Estimates from a network trained on simulations for possibly hypothetical materials:

We ran ML-r2SCAN on MgSnF6 (space group C2/c) (T = 300 K) and found that its wavenumber below which vibrational modes carry 90% of the heat current is 194 cm⁻¹.

We ran ML-r2SCAN on BiYTeO6 (space group P-31c) (T = 300 K) and found that its wavenumber below which vibrational modes carry 90% of the heat current is 269 cm⁻¹.

We ran ML-r2SCAN+U on ZnCrCoO4 (space group Imma) (at 300 K) and found that its wavenumber below which vibrational modes carry 90% of the heat current is 223 cm⁻¹.

When Si3GeAs4O4 (space group P-1) (T = 300 K) is calculated with ML-r2SCAN+rVV10, the wavenumber below which vibrational modes carry 90% of the heat current is 145 cm⁻¹.

When Ba2CaTe3 (space group P-3m1) (T = 300 K) is calculated with ML-r2SCAN+rVV10, the wavenumber below which vibrational modes carry 90% of the heat current is 86 cm⁻¹.

We ran ML-r2SCAN+U on CrIrSbO6 (space group P42nm) (at 300 K) and found that its wavenumber below which vibrational modes carry 90% of the heat current is 179 cm⁻¹.

We ran ML-r2SCAN on YbMoO4Cl (space group P-1) (T = 300 K) and found that its wavenumber below which vibrational modes carry 90% of the heat current is 163 cm⁻¹.

When SrMgP2O7 (space group P2_1/c) (T = 300 K) is calculated with ML-r2SCAN, the wavenumber below which vibrational modes carry 90% of the heat current is 170 cm⁻¹.

We ran ML-r2SCAN on NiPtO3 (space group Cmcm) (T = 300 K) and found that its wavenumber below which vibrational modes carry 90% of the heat current is 216 cm⁻¹.

When BiAsTe3 (space group Pmna) (T = 300 K) is calculated with ML-r2SCAN+rVV10, the wavenumber below which vibrational modes carry 90% of the heat current is 85 cm⁻¹.

When BeCd3Se4 (space group P-43m) (T = 300 K) is calculated with ML-r2SCAN, the wavenumber below which vibrational modes carry 90% of the heat current is 73 cm⁻¹.

We ran ML-r2SCAN on C21H21OP (space group R3) (T = 300 K) and found that its wavenumber below which vibrational modes carry 90% of the heat current is 88 cm⁻¹.

When CaMgP2O7 (space group P21/c) (at 300 K) is calculated with ML-r2SCAN, the wavenumber below which vibrational modes carry 90% of the heat current is 221 cm⁻¹.

We ran ML-r2SCAN+U on ZnFeP4O12 (space group C2/c) (T = 300 K) and found that its wavenumber below which vibrational modes carry 90% of the heat current is 295 cm⁻¹.

When ZnFe3Cr8O16 (space group P-4m2) (at 300 K) is calculated with ML-r2SCAN+U, the wavenumber below which vibrational modes carry 90% of the heat current is 212 cm⁻¹.

We ran ML-r2SCAN+rVV10 on CsAg (space group P2_12_12_1) (T = 300 K) and found that its wavenumber below which vibrational modes carry 90% of the heat current is 45 cm⁻¹.

We ran ML-r2SCAN+rVV10 on KAcPo2 (space group R-3m) (T = 300 K) and found that its wavenumber below which vibrational modes carry 90% of the heat current is 67 cm⁻¹.

When MoOCl3 (space group Cm) (T = 300 K) is calculated with ML-r2SCAN+U+rVV10, the wavenumber below which vibrational modes carry 90% of the heat current is 363 cm⁻¹.

We ran ML-r2SCAN on La2Mg2GeO7 (space group Pmna) (T = 300 K) and found that its wavenumber below which vibrational modes carry 90% of the heat current is 199 cm⁻¹.

When LaCoO3 (space group P1) (T = 300 K) is calculated with ML-r2SCAN+U, the wavenumber below which vibrational modes carry 90% of the heat current is 259 cm⁻¹.

We ran ML-r2SCAN on BaGeSnSe5 (space group C2/c) (T = 300 K) and found that its wavenumber below which vibrational modes carry 90% of the heat current is 94 cm⁻¹.

We ran ML-r2SCAN on KPaSb2 (space group R-3m) (T = 300 K) and found that its wavenumber below which vibrational modes carry 90% of the heat current is 82 cm⁻¹.

We ran ML-r2SCAN on BaMg2Ca2F10 (space group I4/mmm) (T = 300 K) and found that its wavenumber below which vibrational modes carry 90% of the heat current is 275 cm⁻¹.

When BaZrGe2O7 (space group C2) (at 300 K) is calculated with ML-r2SCAN, the wavenumber below which vibrational modes carry 90% of the heat current is 217 cm⁻¹.